Output of a DFT surrogate:

When NaInPb₂Se₄ [P2/m] is calculated with ML-r²SCAN+rVV10, the cohesive energy of the solid is 3.4 eV/atom.
When RhO [P-62m] is calculated with ML-DFT (r2SCAN), the C_abs/V of a small sphere in water (400–700 nm) is 17 μm²/μm³.